Surrogate-model predictions

- rutile GeO2 (space group P42/mnm), As on O's site next to interstitial Be: estimated HSE06 hybrid DFT (remark: shallow levels aren't counted) transition level above valence band (+3/+2) 1.02 eV
- InGaZnO4 (space group P2/m), Na on In's site next to Ti on Zn's site, an ordered alloy: ML-estimated HSE06 hybrid DFT binding energy (positive if they attract) (Na_In(-1) + Ti_Zn(+2) → Na_In–Ti_Zn(+1)) 0.84 eV
- m-hafnium oxide, boron–molybdenum complex (B_Hf–Mo_Hf): ML-estimated HSE06 hybrid DFT (remark: shallow levels aren't counted) transition level above valence band (+2/+1) 0.54 eV
- indium phosphide, cadmium–sodium complex (Cd_In–Na_i): ML-predicted HSE06 hybrid DFT binding energy (positive if they attract) (Fermi level at mid-gap) 0.43 eV